Estimates for ideal, clean interfaces

## film of PtIn2 (111) on MoSe2 (0001)
ML-estimated r2SCAN+rVV10 results
remark: this method failed a lab check: work of separation
work of interfacial separation: 0.49 J m-2

## film of Ta (111) on ZrIr3 (100)
ML-estimated r2SCAN+rVV10 results
work of interfacial separation: 6.05 J m-2

## R-3m RbTmS2(0001) on P63/mmc SrIn2P2(0001)
ML-estimated r2SCAN+rVV10 results
work of interfacial separation: 0.33 J m-2

## Cmcm HfSi2(010) on Fm-3m Au(100)
ML-estimated r2SCAN+rVV10 results
work of interfacial separation: 2.99 J m-2

## Cmcm ZrSi2(001) on R-3m Ba2NF(01-12)
ML-estimated r2SCAN+rVV10 results
remark: this method failed a lab check: work of separation
work of interfacial separation: 0.53 J m-2

## film of Cu (110) on HgCdO2 (010)
ML-estimated r2SCAN+rVV10 results
remark: this method failed a lab check: work of separation
work of interfacial separation: 1.47 J m-2

## film of IrO2 (110) on FeRh (100)
ML-estimated r2SCAN+rVV10 results
work of interfacial separation: 4.52 J m-2

## film of Sr3Sn2O7 (100) on BaMoO4 (001)
ML-estimated r2SCAN+rVV10 results
work of interfacial separation: 0.85 J m-2

## Fm-3m ThGe(100) on Pm-3m ScRh3(100)
ML-estimated r2SCAN+rVV10 results
work of interfacial separation: 3.95 J m-2

## film of Ta2C (01-11) on Mg (10-10)
ML-estimated r2SCAN+rVV10 results
work of interfacial separation: 2.59 J m-2

## film of LaTe (100) on ZrH2 (112)
ML-estimated r2SCAN+rVV10 results
work of interfacial separation: 1.21 J m-2

## Be(0001) on WSi-ended W5Si3(110) (W5Si3 structure)
ML-estimated r2SCAN+rVV10 results
remark: this method has passed no lab check, and failed one on pairs that react
work of separation (WoS): 4.18 J m-2

## film of GaSb (111)A on hexagonal CdSe (0001)B
ML-estimated r2SCAN+rVV10 results
work of interfacial separation: 1.38 J m-2

## film of CdSiAs2 (110) on BaCu2Se2 (100)
ML-estimated r2SCAN+rVV10 results
work of interfacial separation: 1.08 J m-2

## film of AcH2 (111) on ScPd3 (110)
ML-estimated r2SCAN+rVV10 results
work of interfacial separation: 2.63 J m-2

## P4/mbm Ta3B2(100) on F-43m AlSb(110)
ML-estimated r2SCAN+rVV10 results
remark: this method failed a lab check: work of separation
work of interfacial separation: 2.68 J m-2